Machine-learning estimates, not calculations

Task: estimate the estimated r2SCAN+rVV10 result for YAg(111) with a MoSi<sub>2</sub>(101) overlayer.
Answer: W<sub>sep</sub> 3.24 J/m²

Q: What does estimated r2SCAN+rVV10 give for AuI(001) with a BaAgSb(0001) overlayer?
A: The W<sub>sep</sub> is 0.54 J/m².

Task: estimate the estimated r2SCAN+rVV10 result for BaHCl(001) with a MgO(100) overlayer.
Answer: W<sub>sep</sub> 0.34 J/m²

Task: estimate the estimated r2SCAN+rVV10 result for LiPd(10-10) with a Mo<sub>5</sub>Ge<sub>3</sub>(110) overlayer.
Answer: W<sub>sep</sub> 3.21 J/m²

Q: What does estimated r2SCAN+rVV10 give for GaAs(111)A with a Co<sub>2</sub>MnGa(111) overlayer (remark: this method failed a lab check: work of separation)?
A: The W<sub>sep</sub> is 2.77 J/m².

Task: estimate the estimated r2SCAN+rVV10 result for TiW(110) [bcc (110)] with an A15 W(110) overlayer.
Answer: W<sub>sep</sub> 5.5 J/m²

Q: What does estimated r2SCAN+rVV10 give for Hf<sub>2</sub>Si(101) with a Pd<sub>4</sub>S(001) overlayer?
A: The W<sub>sep</sub> is 5.04 J/m².

Q: What does estimated r2SCAN+rVV10 give for P63/mmc NbSe2(0001) on I4/mmm Cs2HgO2(001) (remark: this method failed a lab check: work of separation)?
A: The W<sub>sep</sub> is 0.36 J/m².